Estimated by a model fitted to DFT

We ran ML-predicted HSE06 on a nearest-neighbor pair of a vacant hafnium site and an iodine atom occupying an oxygen site in monoclinic HfO2 (remark: shallow levels aren't counted) and found that its ε(+3/+1) referenced to the valence band edge is 1.57 eV.

We ran ML-HSE06 on the first-neighbour pair formed by substitutional Hf on the Al site and interstitial Li in theta-Al2O3 (C2/m) (remark: shallow levels aren't counted) and found that its +2/0 level relative to the VBM is 4.92 eV.

When Cr interstitial in charge state +2 in SiC (P63mc) (4H) is calculated with surrogate HSE06, the long-range migration barrier is 3.25 eV.